Output of a DFT surrogate (not simulated directly).

formula, space group, method, compression modulus [GPa]
Ni5Be3, P4/mmm, ML-r²SCAN, 208
orthorhombic Ta6Ti16VW, "Immm, no. 71", ML-r²SCAN, 136
monoclinic Si(SeO4)2, "C2/c, no. 15", ML-r2SCAN+rVV10, 24
cubic Fe7AlN2, "Fm-3m, no. 225", ML-r²SCAN, 197
monoclinic Cd3Co2Ge3O12, "P2_1/m, no. 11", ML-r²SCAN, 153
orthorhombic Ca3AgBi2, "Cmmm, no. 65", ML-r²SCAN, 39
hexagonal CaAu6Zn2, "P6/mmm, no. 191", ML-r²SCAN, 105
monoclinic NiRh2Te4, "C2/m, no. 12", ML-r²SCAN, 79
hexagonal Er4Si3Sn3, "P6/mmm, no. 191", ML-r²SCAN, 77
Ti3Ir2MoB4, Amm2, ML-r²SCAN, 275
orthorhombic YbCoSi, "Pnma, no. 62", ML-r²SCAN, 87
orthorhombic Fe2BiSb, "Pmmn, no. 59", ML-r²SCAN, 66
orthorhombic LaZnGaS3, "Pnma, no. 62", ML-r²SCAN, 53
cubic U4Ag7As6, "Im-3m, no. 229", ML-r²SCAN, 90
orthorhombic Sc2SnO5, "Amm2, no. 38", ML-r²SCAN, 168
Zr5Ge3, P63/mcm, ML-r²SCAN, 130